# Output of a DFT surrogate for known or invented materials (not first-principles results)

1. NbPO4 [C2/c]: ML-r²SCAN Frohlich coupling strength for holes 2.91
2. TlAl7N8 [C2/c]: ML-r²SCAN Frohlich coupling strength for holes 2.00
3. LaAg(SO4)2 [P21/m]: ML-r²SCAN Frohlich coupling strength for holes 13.1
4. K3PO3S [P21/m]: ML-r²SCAN Frohlich coupling strength for holes 13.1
5. BaLuHO2 [C2/c]: ML-r²SCAN Frohlich coupling strength for holes 4.2
6. BaHf4Pb3Se12 [P-1]: ML-r²SCAN Frohlich coupling strength for holes 1.60
7. MgZnS2 [P3m1]: ML-r²SCAN+rVV10 and r²SCAN Frohlich coupling strength for holes 1.59
8. K2AgTaS4 [Fddd]: ML-r²SCAN+rVV10 and r²SCAN Frohlich coupling strength for holes 3.8